{"formula": "AlHfVO6", "sg": "Pna21", "xc": "ML-r2SCAN", "B_0 [GPa]": 210}
{"formula": "NaAsS2", "sg": "R-3", "xc": "ML-r2SCAN+rVV10", "direction-averaged phonon thermal conductivity of the isotopically pure crystal at room temperature from the Boltzmann transport equation with r2SCAN [W m-1 K-1]": 1.34}